Estimated by a model fitted to DFT

monoclinic ZrO2 [P21/c], Sr on Zr's site next to W on Zr's site by ML-estimated hybrid DFT (HSE06) => complex binding energy for (Sr_{Zr}–W_{Zr})[-] formed from Sr_{Zr}[2-] + W_{Zr}[+] (isolated defects minus complex) 0.65 eV
cubic In₂O₃, B atom occupying an In lattice site next to a Sn atom occupying an In lattice site by ML-estimated hybrid DFT (HSE06) => complex binding energy for (B_{In}–Sn_{In})[+] formed from B_{In}[0] + Sn_{In}[+] (isolated defects minus complex) 0.07 eV
β-Ga2O3 [C2/m], Al on Ga's site next to Na on Ga's site by ML-estimated hybrid DFT (HSE06) => complex binding energy for (Al_{Ga}–Na_{Ga})[-] formed from Al_{Ga}[0] + Na_{Ga}[-] (isolated defects minus complex) 0.08 eV
monoclinic HfZrO₄ [Pc], Al atom occupying a Zr lattice site next to an O vacancy, ordered alloy by ML-estimated hybrid DFT (HSE06) => complex binding energy for (Al_{Zr}–V_{O})[-] formed from Al_{Zr}[-] + V_{O}[0] (isolated defects minus complex) 0.18 eV
hexagonal La₂O₃ [P3̄m1], B atom occupying a La lattice site next to an In atom occupying a La lattice site by ML-predicted hybrid DFT (HSE06) => complex binding energy for (B_{La}–In_{La})[0] formed from B_{La}[0] + In_{La}[0] (isolated defects minus complex) 0.38 eV
α-quartz SiO₂ [P3₂21], O vacancy next to Cu at an interstitial site by ML-predicted hybrid DFT (HSE06) => complex binding energy for (V_{O}–Cuᵢ)[4+] formed from V_{O}[2+] + Cuᵢ[2+] (isolated defects minus complex) -2.41 eV
α-Al2O3 [R-3c], interstitial Cu next to interstitial Fe by surrogate hybrid DFT (HSE06) => complex binding energy for (Cuᵢ–Feᵢ)[4+] formed from Cuᵢ[2+] + Feᵢ[2+] (isolated defects minus complex) -1.02 eV
2H-AlN, Hf atom occupying an Al lattice site next to a P atom occupying a N lattice site by estimated hybrid DFT (HSE06) => complex binding energy for (Hf_{Al}–P_{N})[4+] formed from Hf_{Al}[+] + P_{N}[3+] (isolated defects minus complex) -0.94 eV
hexagonal GaN, Ga vacancy next to Cu at an interstitial site by ML-hybrid DFT (HSE06) => complex binding energy for (V_{Ga}–Cuᵢ)[2-] formed from V_{Ga}[3-] + Cuᵢ[+] (isolated defects minus complex) 3.99 eV
cubic diamond (C), Ag at a substitutional site next to S at a substitutional site by estimated hybrid DFT (HSE06) => complex binding energy for E_F at the CBM (isolated defects minus complex) 3.13 eV
diamond-cubic Ge [Fd3̄m], As at a substitutional site next to Pt at a substitutional site by ML-predicted hybrid DFT (HSE06) => complex binding energy for (As_{Ge}–Pt_{Ge})[-] formed from As_{Ge}[+] + Pt_{Ge}[2-] (isolated defects minus complex) 0.83 eV
molybdenite (MoS₂) [P6₃/mmc], F atom occupying a S lattice site next to Cu at an interstitial site by estimated hybrid DFT (HSE06) => complex binding energy for (F_{S}–Cuᵢ)[2+] formed from F_{S}[+] + Cuᵢ[+] (isolated defects minus complex) -0.27 eV
tetragonal SrTiO₃ [I4/mcm], Fe atom occupying a Ti lattice site next to an Y atom occupying a Sr lattice site by ML-predicted hybrid DFT (HSE06) => complex binding energy for Fermi level at the host's own trapped hole's level (isolated defects minus complex) -0.02 eV
Cu2O [Pn-3m], Ga on Cu's site next to Zn on Cu's site by ML-estimated hybrid DFT (HSE06) => complex binding energy for (Ga_{Cu}–Zn_{Cu})[0] formed from Ga_{Cu}[0] + Zn_{Cu}[0] (isolated defects minus complex) 0.17 eV
diamond cubic Si [Fd-3m], Se on Si's site next to interstitial F by ML-estimated hybrid DFT (HSE06) => complex binding energy for E_F at midgap (isolated defects minus complex) 1.16 eV
cubic InP [F4̄3m], B atom occupying an In lattice site next to a Ga atom occupying a P lattice site by ML-estimated hybrid DFT (HSE06) => complex binding energy for (B_{In}–Ga_{P})[2+] formed from B_{In}[0] + Ga_{P}[2+] (isolated defects minus complex) 0.94 eV